A fitted model's guesses for real and hypothetical materials (not first-principles results):

Calculations on Al$_{26}$Sc$_{8.8}$Bi$_{5.2}$O$_{60}$ glass with ML-r2SCAN (remark: a learned potential made the glass) yield a static dielectric constant of 13.1. With ML-r2SCAN, we obtain for In$_{21.3}$Zn$_{14.6}$Zr$_{5.8}$O$_{58.2}$ glass (remark: a learned potential made the glass) a static dielectric constant of 16.7. Calculations on amorphous As42In18Se40 with ML-r2SCAN (remark: a learned potential made the glass) yield a static dielectric constant of 17.1. With ML-r2SCAN, we obtain for Si$_{15.1}$Al$_{12.7}$Ta$_{6.5}$O$_{65.6}$ glass (remark: a learned potential made the glass) a static dielectric constant of 6.59. With ML-r2SCAN, we obtain for Ag$_3$Si$_2$ glass (remark: a learned potential made the glass) a static dielectric constant of 18.8. With ML-r2SCAN, we obtain for ZrFeN glass (atomic ratio Zr:Fe:N = 66:10:24, ρ = 2.666 g/cm³) (remark: a learned potential made the glass) a static dielectric constant of 17.9. With ML-r2SCAN, we obtain for amorphous Si61Al39 oxynitride with 44% N (remark: a learned potential made the glass) a static dielectric constant of 7.6. With ML-r2SCAN, we obtain for AgGa glass (atomic ratio Ag:Ga = 62:38) (remark: a learned potential made the glass) a static dielectric constant of 18.7. Calculations on SiCO glass (atomic ratio Si:C:O = 72:20:8, ρ = 1.909 g/cm³) with ML-r2SCAN (remark: a learned potential made the glass) yield a static dielectric constant of 12.8. Calculations on TiSeS glass (atomic ratio Ti:Se:S = 9:58:33) with ML-r2SCAN (remark: a learned potential made the glass) yield a static dielectric constant of 8.3. Calculations on amorphous Si54H21C25 at 2.053 g/cm³ with ML-r2SCAN (remark: a learned potential made the glass) yield a static dielectric constant of 11.1. Calculations on Al$_{27.2}$Ba$_{16}$O$_{56.8}$ glass with ML-r2SCAN (remark: a learned potential made the glass) yield a static dielectric constant of 11.0. Calculations on Si$_{32.2}$B$_{1.3}$O$_{66.4}$ glass with ML-r2SCAN (remark: a learned potential made the glass) yield a static dielectric constant of 3.73. Calculations on Hf$_{15.4}$Al$_{14.3}$Ti$_{6.1}$O$_{64.3}$ glass with ML-r2SCAN (remark: a learned potential made the glass) yield a static dielectric constant of 16.2. Calculations on Sn$_{25.6}$Zn$_{6.2}$Mg$_{2.6}$Ga$_{2.2}$O$_{63.4}$ glass with ML-r2SCAN (remark: a learned potential made the glass) yield a static dielectric constant of 14.3. Calculations on amorphous Si87Sc11Y2 oxide with ML-r2SCAN (remark: a learned potential made the glass) yield a static dielectric constant of 4.73. With ML-r2SCAN, we obtain for Al$_{38.1}$Si$_{1.6}$O$_{60.3}$ glass (remark: a learned potential made the glass) a static dielectric constant of 8.4. With ML-r2SCAN, we obtain for Hf$_{16.6}$Zr$_{14.2}$B$_3$O$_{66.2}$ glass (remark: a learned potential made the glass) a static dielectric constant of 20.1. Calculations on amorphous Ag98Si2 oxide with ML-r2SCAN (remark: a learned potential made the glass) yield a static dielectric constant of 18.1. Calculations on amorphous B59La41 oxide with ML-r2SCAN (remark: a learned potential made the glass) yield a static dielectric constant of 13.0. With ML-r2SCAN, we obtain for Hf$_{15.9}$W$_{13}$O$_{71}$ glass (remark: a learned potential made the glass) a static dielectric constant of 13.2. With ML-r2SCAN, we obtain for Bi$_{16.2}$Sr$_{15.4}$Zr$_{7.9}$La$_{2.1}$O$_{58.5}$ glass (remark: a learned potential made the glass) a static dielectric constant of 17.7. With ML-r2SCAN, we obtain for In$_{18}$Zn$_{14.6}$Ga$_{10.3}$O$_{57.1}$ glass (remark: a learned potential made the glass) a static dielectric constant of 14.1. Calculations on Ta$_{15.6}$Bi$_{15}$Ge$_{2.7}$O$_{66.8}$ glass with ML-r2SCAN (remark: a learned potential made the glass) yield a static dielectric constant of 23.4. Calculations on amorphous Al59Si31Sr10 oxide with ML-r2SCAN (remark: a learned potential made the glass) yield a static dielectric constant of 7.20. With ML-r2SCAN, we obtain for Si$_{24.5}$Ba$_{7.2}$Ca$_6$O$_{62.3}$ glass (remark: a learned potential made the glass) a static dielectric constant of 7.8. Calculations on amorphous Pt55Ta45 oxide with ML-r2SCAN (remark: a learned potential made the glass) yield a static dielectric constant of 16.4. With ML-r2SCAN, we obtain for Si$_{12.4}$W$_{11.8}$Hf$_{5.3}$O$_{70.6}$ glass (remark: a learned potential made the glass) a static dielectric constant of 7.17. Calculations on Mg$_{14.3}$Hf$_{10.7}$Al$_{9.5}$Ti$_{5.2}$O$_{60.3}$ glass with ML-r2SCAN (remark: a learned potential made the glass) yield a static dielectric constant of 14.6. With ML-r2SCAN, we obtain for amorphous Nb66Bi34 oxide (remark: a learned potential made the glass) a static dielectric constant of 27.5. Calculations on AgSbSe glass (atomic ratio Ag:Sb:Se = 50:27:23) with ML-r2SCAN (remark: a learned potential made the glass) yield a static dielectric constant of 27.3. With ML-r2SCAN, we obtain for La$_{14.8}$Ti$_{8.5}$Al$_{7.8}$Hf$_{5.9}$O$_{62.9}$ glass (remark: a learned potential made the glass) a static dielectric constant of 20.4.